Estimates, from a fitted model

compound | ML-estimated band gap [eV]
SiIO [#59] is 4.29
Sr1.7Ba0.3CaTeO6 is 4.06
Cu2SnGeS4 is 1.78
Ge0.97Zn0.03O2 is 4.71
BaP4 is 1.70
Mn2O5 is 0.89
Ca4GdB0.9Au2.1O10 is 2.82
Li1.8Na0.2ZrTeO6 is 4.05